Estimated by a model fitted to DFT

Calculations on cubic NdCd (110) covered by rhombohedral PdCoO2 (01-12) with ML-estimated r2SCAN+rVV10 yield an interfacial work of separation of 3 J/m². With ML-estimated r2SCAN+rVV10, we obtain for P63/mmc Ru(10-11) on Pmmn Cu3Al(001) an interfacial work of separation of 4.4 J/m². Calculations on rhombohedral Ca2Pt3O8 (0001) covered by hexagonal Zr (0001) with ML-estimated r2SCAN+rVV10 (remark: this method failed a lab check: work of separation) yield an interfacial work of separation of 7 J/m². With ML-estimated r2SCAN+rVV10, we obtain for rhombohedral CsICl2 (12-32) covered by tetragonal In (101) (remark: this method failed a lab check: work of separation) an interfacial work of separation of 0.3 J/m². With ML-estimated r2SCAN+rVV10, we obtain for Fm-3m CrN(100) on Pna21 BiInO3(010) an interfacial work of separation of 1.6 J/m². With ML-estimated r2SCAN+rVV10, we obtain for Fm-3m PbS(110) on Pnma LaYO3(110) an interfacial work of separation of 0.8 J/m². Calculations on I-42m V3S(110) on I41md TaP(101) with ML-estimated r2SCAN+rVV10 yield an interfacial work of separation of 3.1 J/m². With ML-estimated r2SCAN+rVV10, we obtain for hexagonal AlN (10-10) covered by cubic PmPo (100) (remark: this method failed a lab check: work of separation) an interfacial work of separation of 1.1 J/m². Calculations on I4/mmm TiAl3(001) on R-3m RbNdSe2(0001) with ML-estimated r2SCAN+rVV10 (remark: this method failed a lab check: work of separation) yield an interfacial work of separation of 0.4 J/m². With ML-estimated r2SCAN+rVV10, we obtain for Fm-3m ErAs(100) on Pm-3m ScPt3(111) an interfacial work of separation of 2.5 J/m². With ML-estimated r2SCAN+rVV10, we obtain for Fd-3m ScNi2(100) on I4/mcm Ta2Si(101) an interfacial work of separation of 4.1 J/m². Calculations on orthorhombic Bi2TeO5 (100) covered by cubic SrPd2 (100) with ML-estimated r2SCAN+rVV10 (remark: this method failed a lab check: work of separation) yield an interfacial work of separation of 1.3 J/m². With ML-estimated r2SCAN+rVV10, we obtain for cubic GaAs (110) covered by tetragonal PbTiO3 (210) an interfacial work of separation of 0.7 J/m². With ML-estimated r2SCAN+rVV10, we obtain for cubic NaF (100) covered by hexagonal Hf (10-10) (remark: this method failed a lab check: work of separation) an interfacial work of separation of 1.2 J/m². Calculations on monoclinic ScAl3N4 (010) [wurtzite (11-20)] covered by tetragonal Pd4Se (100) with ML-estimated r2SCAN+rVV10 (remark: this method failed a lab check: work of separation) yield an interfacial work of separation of 2.5 J/m². With ML-estimated r2SCAN+rVV10, we obtain for Pm-3m TlBr(110) on Fm-3m Rb2PtCl6(110) an interfacial work of separation of 0.2 J/m². Calculations on cubic RhSi (110) covered by cubic MgAu (100) with ML-estimated r2SCAN+rVV10 yield an interfacial work of separation of 2.5 J/m². With ML-estimated r2SCAN+rVV10, we obtain for P6/mmm AlB2(10-11) on P42/mnm MgF2(101) (remark: this method failed a lab check: work of separation) an interfacial work of separation of 0.6 J/m². With ML-estimated r2SCAN+rVV10, we obtain for P63/mmc Ti2AlC(0001) on Fm-3m Co2MnSi(111) an interfacial work of separation of 4.8 J/m². Calculations on hexagonal WS2 (0001) covered by orthorhombic CoGe2 (110) with ML-estimated r2SCAN+rVV10 (remark: this method failed a lab check: work of separation) yield an interfacial work of separation of 0.8 J/m². Calculations on tetragonal PdS (001) covered by rhombohedral Bi (01-12) with ML-estimated r2SCAN+rVV10 (remark: this method failed a lab check: work of separation) yield an interfacial work of separation of 1.1 J/m². Calculations on R-3m Bi2Te3(0001) on R-3m NaTmS2(10-14) with ML-estimated r2SCAN+rVV10 yield an interfacial work of separation of 0.3 J/m². With ML-estimated r2SCAN+rVV10, we obtain for tetragonal MnF2 (100) covered by SiO2 (101) [P41212] an interfacial work of separation of 1.8 J/m². With ML-estimated r2SCAN+rVV10, we obtain for orthorhombic In4Se3 (100) covered by tetragonal NbIr (110) (remark: this method failed a lab check: work of separation) an interfacial work of separation of 2.5 J/m².